Learned estimates of DFT results for possibly hypothetical materials (not simulated directly).

With ML-DFT-r2SCAN, we obtain for the (100) surface of Mg2NbNi9 (P4/mmm) a work function φ of 4.37 eV.